Estimated by a model fitted to DFT

formula	system	functional	binding energy (positive if they attract) (between neutral defects) [eV]
baddeleyite-type HfO$_2$	(As$_{Hf}$–N$_{O}$) defect complex	estimated HSE06	3.13